| crystal | space group | system | theory | γ_surf [J m-2] |
|---|---|---|---|---|
| Al3NiTi2(1 1 0) slab | #65 | - | ML-r2SCAN meta-GGA | 2.0 |
| Cu2CaTeO6 | P3c1 | (10-10) surface | ML-r2SCAN meta-GGA | 1.1 |